Machine-learning estimates, not calculations

{"compound": "hexagonal Nb3Se4(10-10) covered by tetragonal ZrAl3(101)", "method": "ML-estimated r2SCAN+rVV10", "work of separation [J/m²]": 1.79}
{"compound": "cubic TiW(110) [bcc (110)] covered by tetragonal Sn(101)", "method": "ML-estimated r2SCAN+rVV10", "work of separation [J/m²]": 2.96}
{"compound": "cubic SnTe(100) covered by tetragonal SnF4(001)", "method": "ML-estimated r2SCAN+rVV10", "work of separation [J/m²]": 0.29}
{"compound": "Pm-3m Cu3Au(111) on R-3m SmSI(0001)", "method": "ML-estimated r2SCAN+rVV10", "remark": "this method failed a lab check: work of separation", "work of separation [J/m²]": 0.45}
{"compound": "cubic CaTe(100) covered by cubic DyH2(111)", "method": "ML-estimated r2SCAN+rVV10", "remark": "this method failed a lab check: work of separation", "work of separation [J/m²]": 0.7}
{"compound": "P-3m1 Sb2Te(0001) on Cmcm Hf3AlN(001)", "method": "ML-estimated r2SCAN+rVV10", "work of separation [J/m²]": 1.87}
{"compound": "tetragonal Hf2Ge(101) covered by tetragonal Pd4S(001)", "method": "ML-estimated r2SCAN+rVV10", "work of separation [J/m²]": 4.67}
{"compound": "orthorhombic RuGa2(111) covered by cubic Ca3SnO(100)", "method": "ML-estimated r2SCAN+rVV10", "work of separation [J/m²]": 1.48}
{"compound": "A15 Nb3Au(100) covered by cubic Ni3Ge(100)", "method": "ML-estimated r2SCAN+rVV10", "work of separation [J/m²]": 5.17}
{"compound": "fcc Au(110) covered by C40 NbGe2(10-10)", "method": "ML-estimated r2SCAN+rVV10", "work of separation [J/m²]": 2.63}
{"compound": "hexagonal PrBr3(10-10) covered by fcc Au(110)", "method": "ML-estimated r2SCAN+rVV10", "remark": "this method failed a lab check: work of separation", "work of separation [J/m²]": 0.39}
{"compound": "cubic LaB6(111) covered by trigonal Sb2Te(0001)", "method": "ML-estimated r2SCAN+rVV10", "work of separation [J/m²]": 0.6}
{"compound": "Y-terminated YB2(11−21) with a Ca(001) overlayer", "method": "ML-estimated r2SCAN+rVV10", "remark": "this method has passed no lab check, and failed one on pairs that react", "work of separation [J/m²]": 1.25}
{"compound": "NiAl(110) on CaTiO3(100) (orthorhombic perovskite structure)", "method": "ML-estimated r2SCAN+rVV10", "remark": "this method failed a lab check: a work of adhesion's change between two substrates", "work of separation [J/m²]": 1.25}
{"compound": "rhombohedral CuRhO2(01-12) covered by SiC(110) [F-43m]", "method": "ML-estimated r2SCAN+rVV10", "work of separation [J/m²]": 3.31}
{"compound": "P63/mmc Ta2GaC(0001) on P-31c Ti3O(0001)", "method": "ML-estimated r2SCAN+rVV10", "work of separation [J/m²]": 5.42}
{"compound": "rhombohedral CdCl2(0001) covered by trigonal Ta2C(10-10)", "method": "ML-estimated r2SCAN+rVV10", "remark": "this method failed a lab check: work of separation", "work of separation [J/m²]": 1.82}
{"compound": "P63/mmc Tl(10-10) on P21/c Pb2O3(10-2)", "method": "ML-estimated r2SCAN+rVV10", "remark": "this method failed a lab check: work of separation", "work of separation [J/m²]": 1}
{"compound": "cubic Rb2O(100) covered by B2 HoRh(100)", "method": "ML-estimated r2SCAN+rVV10", "remark": "this method failed a lab check: work of separation", "work of separation [J/m²]": 0.84}
{"compound": "Pm-3m SmRh(111) on R-3m YOF(0001)", "method": "ML-estimated r2SCAN+rVV10", "remark": "this method failed a lab check: work of separation", "work of separation [J/m²]": 0.84}
{"compound": "cubic BaF2(110) covered by β-W(110)", "method": "ML-estimated r2SCAN+rVV10", "remark": "this method failed a lab check: work of separation", "work of separation [J/m²]": 0.84}
{"compound": "hexagonal SrCuAs(0001) covered by hexagonal Li3P(10-10)", "method": "ML-estimated r2SCAN+rVV10", "work of separation [J/m²]": 1.38}
{"compound": "monoclinic ZnSiO3(110) covered by monoclinic TaON(100)", "method": "ML-estimated r2SCAN+rVV10", "work of separation [J/m²]": 1.3}
{"compound": "orthorhombic Ca2Sn(001) covered by bcc V(110)", "method": "ML-estimated r2SCAN+rVV10", "remark": "this method failed a lab check: work of separation", "work of separation [J/m²]": 2.05}
{"compound": "Im-3m Li(110) on R-3m Bi(01-12)", "method": "ML-estimated r2SCAN+rVV10", "work of separation [J/m²]": 1.42}
{"compound": "SiC(110) [F-43m] covered by trigonal Ta2C(0001)", "method": "ML-estimated r2SCAN+rVV10", "remark": "this method failed a lab check: work of separation", "work of separation [J/m²]": 4.37}
{"compound": "tetragonal Nb3B2(111) covered by tetragonal V5Si3(101)", "method": "ML-estimated r2SCAN+rVV10", "work of separation [J/m²]": 4.9}
{"compound": "orthorhombic Y3Ge5(010) covered by hexagonal Co(10-11)", "method": "ML-estimated r2SCAN+rVV10", "work of separation [J/m²]": 2.86}
{"compound": "Fm-3m Ni(110) on I41/amd TbVO4(110)", "method": "ML-estimated r2SCAN+rVV10", "remark": "this method failed a lab check: work of separation", "work of separation [J/m²]": 1.58}
{"compound": "cubic YIr2(111) covered by hexagonal Ta4AlC3(0001)", "method": "ML-estimated r2SCAN+rVV10", "work of separation [J/m²]": 4.41}
{"compound": "P-421c Pd4S(001) on Pnma Sr2Sn(100)", "method": "ML-estimated r2SCAN+rVV10", "remark": "this method failed a lab check: work of separation", "work of separation [J/m²]": 2.77}
{"compound": "rhombohedral Sb2Te3(0001) covered by orthorhombic CaAg(001)", "method": "ML-estimated r2SCAN+rVV10", "remark": "this method failed a lab check: work of separation", "work of separation [J/m²]": 1.46}